These calculated values have been blurred a little, so none is exact.

If approximate HSE06 with spin–orbit coupling is used for Al_Si at the a-Ti0.62Si0.38/Si contact (sample 1, plane 2, site 3, neighbours: 1 Ti, 4 Si), the resulting segregation energy from the bulk is -1.2 eV.
Next is the InAs/GaSb(001) heterojunction with an interfacial Cu interstitial (1.33 × 10¹⁴ atoms per square centimeter), where approximate DFT-r2SCAN puts the segregation energy (from the interior of InAs) at about 0.0 eV.
Evaluating the energy relative to the main interface site (in place of Si, in the interior of Si) for P in place of Ge or Si at the interface of Ge on Si(001) (1.69×10¹⁴ per cm²) with approximate DFT-HSE06 gives 0.00 eV.
Checked the approximate HSE06 with spin–orbit coupling electron barrier from the first layer into the second for AlAs0.4375P0.0625Sb0.5/CdS0.9375Te0.0625 on InP(110) (remark: this method failed a lab check: barrier for electrons) and got about -0.91 eV.
For Zn(i) migration in boron monoarsenide (F-43m, zinc-blende, neutral charge state) (remark: In r2SCAN a form with the displaced host atom further from the guest, or the host further rearranged, lies up to 0.3 eV below the lowest compact form), approximate DFT-r2SCAN gives the migration barrier (in all three dimensions) as 0.91 eV.
What does approximate DFT-HSE06 give for the transition level below conduction band (+1/0) of Li on Al's site next to a vacancy of N in wurtzite AlN (P63mc)? about 3.78 eV.
The approximate r2SCAN (Ansatz, unrelaxed, spin orbit: False) result for the segregation energy from the bulk of Sb in a void of the film (site 1, with 4 Ti and 5 Si as neighbours) at a contact of amorphous Ti0.50Si0.50 on Si, sample 23 is 0.10 eV.
The approximate r2SCAN+rVV10 with HSE06 band edges data give the electron barrier from the lower sheet into the upper for monolayer W0.25Mo0.75Se2 stacked on monolayer platinum diselenide as 0.4 eV.
With the approximate DFT-HSE06 functional, the binding energy (positive if they attract) (between neutral defects) for a pair made of fluorine incorporated on the oxygen sublattice and indium incorporated on the zinc sublattice in wurtzite zinc monoxide (P6_3mc) works out to -0.79 eV.
At the approximate DFT-HSE06 level, the binding energy (positive if they attract) (between neutral defects) for O on C's site next to P on Si's site in 3C-SiC (F-43m) is about 0.5 eV.
For Ga for Si in plane 3 (site 1, with 4 Si as neighbours) at a contact of amorphous Ti0.50Si0.50 on Si, sample 9, the shift of the electron barrier at the approximate r2SCAN (VASP, relaxed) level of theory is about 0.22 eV.
The table lists the approximate DFT-r2SCAN binding energy (positive if they attract) (Al_Hf(-1) + In_Hf(-1) → Al_Hf–In_Hf(-2)) for a pair made of aluminum incorporated on the hafnium sublattice and indium incorporated on the hafnium sublattice in monoclinic hafnium dioxide as about -0.13 eV.
